## Zr₃Si₂ in contact with diamond(111)
ML-r2SCAN with HSE06 band edges results
remark: this method failed a lab check
Schottky barrier height for electrons: 4.0 eV

## TiAl in contact with Si(001), with interfacial W
ML-r2SCAN with HSE06 band edges results
remark: this method failed a lab check
Schottky barrier height for electrons: 0.3 eV

## PdGe in contact with c-BN(110)
ML-r2SCAN with HSE06 band edges results
remark: this method failed a lab check
Schottky barrier height for electrons: 2.5 eV

## Y₃Au₂ in contact with GaAs(110)
ML-r2SCAN with HSE06 band edges results
remark: this method failed a lab check
Schottky barrier height for electrons: 0.5 eV

## ScRh in contact with ZnSe(001)
ML-r2SCAN with HSE06 band edges results
remark: this method failed a lab check
Schottky barrier height for electrons: 0.8 eV

## RhBi2 on GaN(0001)
ML-r2SCAN with HSE06 band edges results
remark: this method failed a lab check
Schottky barrier height for electrons: 0.6 eV

## Ru in contact with ZnO(0001)
ML-r2SCAN with HSE06 band edges results
remark: this method failed a lab check
Schottky barrier height for electrons: 0.8 eV

## YZn₁₂ in contact with SiGe(001)
ML-r2SCAN with HSE06 band edges results
remark: this method failed a lab check
Schottky barrier height for electrons: 0.5 eV

## Hf₂Ni in contact with diamond(110)
ML-r2SCAN with HSE06 band edges results
remark: this method failed a lab check
Schottky barrier height for electrons: 4.4 eV

## VCoSi in contact with Si(111), with interfacial Ca
ML-r2SCAN with HSE06 band edges results
remark: this method failed a lab check
Schottky barrier height for electrons: 0.3 eV

## W₅Si₃ in contact with GaP(001)
ML-r2SCAN with HSE06 band edges results
remark: this method failed a lab check
Schottky barrier height for electrons: 1.2 eV

## VNi₂ in contact with Si(110), with interfacial B
ML-r2SCAN with HSE06 band edges results
remark: this method failed a lab check
Schottky barrier height for electrons: 0.6 eV

## NbAl3 on BAs(110)
ML-r2SCAN with HSE06 band edges results
remark: this method failed a lab check
Schottky barrier height for electrons: 1.4 eV

## ScNi₂ in contact with Ge(001)
ML-r2SCAN with HSE06 band edges results
remark: this method failed a lab check
Schottky barrier height for electrons: 0.3 eV

## PdSn₄ in contact with InGaAs₂(001)
ML-r2SCAN with HSE06 band edges results
remark: this method failed a lab check
Schottky barrier height for electrons: 0.0 eV

## BaGe on ZnO(10-10)
ML-r2SCAN with HSE06 band edges results
remark: this method failed a lab check
Schottky barrier height for electrons: -0.4 eV